Surrogate-model predictions (not calculations)

We ran ML-r2SCAN+U on SrMnNbPbO₆ (C2/c) and found that its estimated band gap with spin-orbit coupling is 0.8 eV.

We ran ML-r2SCAN on sillenite Bi₁₂AlO₂₀ and found that its estimated band gap with spin-orbit coupling is 0.0 eV.